Estimates, from a fitted model

Columns: ML-estimated band gap energy [eV]; ML-estimated enthalpy of formation from the elements [eV/atom]; ML-estimated mean atomic volume [Å³]
AgLaSe2 (R-3m), 1.9, -1.50, 26
K4Ir3Se15, 1.4, -0.61, 26
Ba2Tb2S7, 2.4, -2.08, 26
Ga1.82Cu0.18S2.7, 2.6, -0.92, 21
ClMoVO, 0.9, -1.47, 15.4
Ba2GdBiO5, 3.2, -2.73, 18.2
Ba0.95Zn0.05AgSb, 0.74, -0.79, 31
Ca3SbHSe5O19, 4.4, -1.58, 13.8
Sr2ErMoO6, 1.0, -3.06, 13.7
Sc3WO7, 2.2, -3.32, 11.5
ErH3O1.2S1.8, 3.7, -1.46, 12.8
Lu0.38Yb0.62VO4, 3.7, -3.15, 12.9
Gd2Ge1.3Si0.7O7, 5.8, -3.14, 12.4
Cs2Ba3As4O14, 4.7, -2.26, 18.6
Ho2CoO4, 3.0, -3.14, 12.9
Rb3Co2As3, 0.44, -0.43, 28
Cu0.06Ag0.94I, 2.7, -0.32, 33
Te3As, 0.69, -0.02, 31
K0.25Rb0.75H, 4.6, -0.27, 26
HgLaIO2, 3.1, -2.12, 22
LaSb2Br9, 2.9, -1.17, 34
CaPr2Ti3O10, 3.3, -3.53, 12.2
Hg0.986Te0.7172Se0.0378Sb0.259, 0.50, -0.12, 30
Si0.96Pb0.04O2, 6.5, -3.04, 12.9
K2NbAgTe4 (Fddd), 1.4, -0.67, 35
N0.98O0.02, 6.7, 0.16, 19.5
CuWSeO, 1.0, -0.84, 14.7
Nb2Tl3AsSe11 (Cc), 1.2, -0.47, 27
Hf0.88Sn0.12GeTe4, 0.50, -0.53, 29
In2Ba0.98Co0.02Te4, 1.4, -0.88, 37
Mn4I3P2, 2.1, -0.59, 25
Nd3SbO7 (P-1), 4.4, -3.20, 14.2